Surrogate-model predictions

diamond, Be on C's site next to interstitial F | ML-predicted HSE06 (remark: shallow levels aren't counted) | transition level above valence band (0/-1): 0.93 eV